# Approximate values from a learned model for known or invented materials

trigonal Mg<sub>2</sub>Pd<sub>3</sub>PtAl<sub>2</sub> (space group P3m1) / ML-r2SCAN meta-GGA / single-crystal elastic constant C12 109 GPa
hexagonal MgIrZnSi (space group P-6m2) / ML-r2SCAN meta-GGA / single-crystal elastic constant C12 137 GPa
orthorhombic W<sub>3</sub>FC (space group Cmcm) / ML-r2SCAN meta-GGA / single-crystal elastic constant C12 172 GPa
hexagonal YAgGe (space group P-62m) / ML-r2SCAN meta-GGA / single-crystal elastic constant C12 50 GPa
Mg3Ta4V8Ga (space group P4/mmm) / ML-r2SCAN meta-GGA / single-crystal elastic constant C12 60 GPa
orthorhombic CrIn<sub>12</sub>Se (space group Cmcm) / ML-r2SCAN meta-GGA / single-crystal elastic constant C12 32 GPa
La2SrIn (space group R-3m) / ML-r2SCAN meta-GGA / single-crystal elastic constant C12 19 GPa
Y3TaIr4 (space group P4/mmm) / ML-r2SCAN meta-GGA / single-crystal elastic constant C12 114 GPa
monoclinic RbCrSnO<sub>4</sub> (space group Pm) / ML-r²SCAN+U+rVV10 / single-crystal elastic constant C12 66 GPa
tetragonal Na<sub>4</sub>Cr<sub>3</sub>Ni<sub>12</sub>B (space group P4/mmm) / ML-r2SCAN meta-GGA / single-crystal elastic constant C12 50 GPa
monoclinic TlEuAsS<sub>3</sub> (space group P2<sub>1</sub>/c) / ML-r²SCAN+rVV10 / single-crystal elastic constant C12 19 GPa
orthorhombic Ba<sub>6</sub>Ag<sub>5</sub>In (space group Cmmm) / ML-r2SCAN meta-GGA / single-crystal elastic constant C12 16 GPa
hexagonal Ca<sub>7</sub>VSn<sub>2</sub>O<sub>4</sub> (space group P-6m2) / ML-r2SCAN meta-GGA / single-crystal elastic constant C12 39 GPa
tetragonal ScLaCuAl<sub>7</sub> (space group P4mm) / ML-r2SCAN meta-GGA / single-crystal elastic constant C12 51 GPa
orthorhombic Mn<sub>3</sub>H<sub>7</sub>C<sub>13</sub>BrO<sub>5</sub> (space group F222) / ML-r²SCAN+rVV10 / single-crystal elastic constant C12 24 GPa
hexagonal La<sub>3</sub>Ni<sub>13</sub>As<sub>2</sub> (space group P6/mmm) / ML-r2SCAN meta-GGA / single-crystal elastic constant C12 107 GPa
tetragonal Fe<sub>2</sub>CoAg<sub>4</sub>Au (space group P4/mmm) / ML-r2SCAN meta-GGA / single-crystal elastic constant C12 85 GPa
orthorhombic CaZn<sub>2</sub> (space group Imma) / ML-r2SCAN meta-GGA / single-crystal elastic constant C12 21 GPa
CsK2O6PrSb2 (space group P-3m1, No. 164) / ML-r²SCAN+rVV10 / single-crystal elastic constant C12 39 GPa
tetragonal Y<sub>2</sub>ZrIr<sub>3</sub>W<sub>4</sub> (space group P-4m2) / ML-r2SCAN meta-GGA / single-crystal elastic constant C12 162 GPa
orthorhombic Ta<sub>4</sub>Mn (space group Fmmm) / ML-r2SCAN meta-GGA / single-crystal elastic constant C12 163 GPa
monoclinic La<sub>2</sub>B<sub>2</sub>Au<sub>3</sub> (space group C2/m) / ML-r2SCAN meta-GGA / single-crystal elastic constant C12 69 GPa
rhombohedral SiTe<sub>2</sub>Se<sub>4</sub> (space group R3m) / ML-r²SCAN+rVV10 / single-crystal elastic constant C12 24 GPa
monoclinic Zr<sub>3</sub>Sn<sub>2</sub>S<sub>8</sub> (space group C2/m) / ML-r2SCAN meta-GGA / single-crystal elastic constant C12 22 GPa